Surrogate-model predictions

## tetragonal MnIr(110) on an orthorhombic NbB(111) substrate
ML-estimated r2SCAN+rVV10 results
work of separation: 4.53 J/m²